Formula  Space group  Theory  Result
PdIrCuGe  F-43m  ML-DFT-r2SCAN  longitudinal sound velocity 4.42 km s⁻¹
TbPt5Ga7  Imm2, orthorhombic  ML-DFT-r2SCAN  g(E_F) 0.281 per eV per atom